Rough figures, taken from calculations and perturbed at random

A silicon dopant on a zirconium site neighboring a lanthanum dopant on a zirconium site (Si(Zr)–La(Zr)) in m-zirconium dioxide was studied in approximate HSE06, where its complex binding energy (positive means attraction) for La(Zr) (q = -1) + Si(Zr) (q = +1) ⇌ (La(Zr)-Si(Zr)) (q = 0) equals 0.9 eV.
An aluminum monovacancy neighboring a silicon dopant on an aluminum site (V(Al)–Si(Al)) in theta-aluminum oxide was studied in approximate HSE06 (remark: the host may rearrange around Si_Al–v_Al(+2); the host may rearrange around Si_Al–v_Al(+1)), where its (2+/+) CTL above the VBM equals 0.02 eV.
Mg on Hf's site next to Sc on Hf's site in HfO2 in Pca21 was studied in approximate HSE06, where its complex binding energy (positive means attraction) for Fermi energy at mid-gap equals -0.46 eV.
Within approximate HSE06, vacancy-mediated copper diffusion on the calcium sublattice in fluorite-type calcium fluoride (-2 charge state, unpaired electrons: 1) is found to have a migration barrier in all three dimensions of 1.84 eV.